These calculated values have been blurred a little, so none is exact

We ran approximate HSE06 hybrid DFT on F on O's site next to Sn on Hf's site in monoclinic HfO2 (P21/c) and found that its complex binding energy (energy cost of separating the pair) for (F_O–Sn_Hf)[+] from F_O[+] + Sn_Hf[0] is 0.33 eV. When Hf-site La adjacent to Hf-site Y in ordered Hf0.5Zr0.5O2 (Pc, No. 7) (long-range-ordered alloy) is calculated with approximate HSE06 hybrid DFT, the complex binding energy (energy cost of separating the pair) for (La_Hf–Y_Hf)[0] from La_Hf[0] + Y_Hf[0] is 1 eV.